Surrogate-model predictions

formula & space group & system & functional & remark & result \\
\hline
diamond cubic elemental silicon & Fd3̄m & pair made of a substitutional Pd atom and a substitutional Ga atom & estimated HSE06 & - & pair binding energy (EF at the VBM, positive means attraction) 1.2 eV \\
monoclinic ZrO2 & P21/c & Mn on Zr's site next to Sc on Zr's site & ML-predicted HSE06 & shallow levels aren't counted & (+2/+1) charge transition level above the VBM 0.31 eV \\
monoclinic HfO2 & P21/c & F on O's site next to interstitial Li & surrogate HSE06 & shallow levels aren't counted & (+2/0) charge transition level below the CBM 0.67 eV \\
garnet Y₃Al₅O₁₂ & - & interstitial vanadium diffusion, +1 charge state & surrogate HSE06 & - & migration barrier 1 eV \\
bulk 2H-tungsten(IV) selenide & - & interstitial Hf (Hfᵢ) diffusion, neutral & surrogate r2SCAN & - & migration barrier 1.8 eV \\
cuprite dicopper oxide & - & pair made of interstitial vanadium and Cu-site Mn & ML-HSE06 & - & pair binding energy (Mn_Cu• + vanadiumᵢ• -> (Mn_Cu–vanadiumᵢ)••, positive means attraction) 0.15 eV \\
2H-tungsten disulphide & - & pair made of W-site Ga and W-site Ba & ML-predicted HSE06 & - & pair binding energy (Ba_W× + Ga_W′ -> (Ba_W–Ga_W)′, positive means attraction) 1.21 eV \\
wurtzite zinc(II) oxide & - & migration of the C_Zn–V_Zn pair, -2 charge state & ML-r2SCAN & - & migration barrier 2.7 eV \\